ML estimates for possibly hypothetical materials (not first-principles results).

Calculations on Cu48PtIn15 (space group Fmm2) with ML-r2SCAN yield a cohesive energy of 3.58 eV/atom.
With ML-r2SCAN, we obtain for LaZrB12 (space group P4/mmm) a cohesive energy of 6.43 eV/atom.
With ML-r2SCAN, we obtain for Sc2Al3Si2 (space group C2/m) a cohesive energy of 4.56 eV/atom.
With ML-r2SCAN, we obtain for LiCa4WS5O (space group Cmmm) a cohesive energy of 4.93 eV/atom.
Calculations on Ag3Na2OsO6 (space group C2/m) with ML-r2SCAN yield a cohesive energy of 3.96 eV/atom.
Calculations on TiZrNb2Si2 (space group I4mm) with ML-r2SCAN yield a cohesive energy of 6.12 eV/atom.
With ML-r2SCAN, we obtain for GeRhSi (space group Pnma) a cohesive energy of 5.06 eV/atom.
With ML-r2SCAN, we obtain for Fe2Pd5Pt2 (space group C2/m) a cohesive energy of 4.77 eV/atom.
Calculations on La2Al3Ge9N13 (space group Cmce) with ML-r2SCAN yield a cohesive energy of 5.00 eV/atom.
Calculations on SrRh5InP2 (space group P4/mmm) with ML-r2SCAN yield a cohesive energy of 4.98 eV/atom.
With ML-r2SCAN, we obtain for MnRh5Ga4 (space group P4/mmm) a cohesive energy of 4.91 eV/atom.
With ML-r2SCAN, we obtain for Mg2RhBa4 (space group Imm2) a cohesive energy of 2.52 eV/atom.
Calculations on Cu7Ge6 (space group Pnma) with ML-r2SCAN yield a cohesive energy of 3.79 eV/atom.
With ML-r2SCAN+rVV10, we obtain for Cd4GeS6 (space group Cc) a cohesive energy of 3.17 eV/atom.
Calculations on RhCo2 (space group P4/mmm) with ML-r2SCAN yield a cohesive energy of 4.93 eV/atom.
With ML-r2SCAN+rVV10, we obtain for RuSF2 (space group P3121) a cohesive energy of 4.29 eV/atom.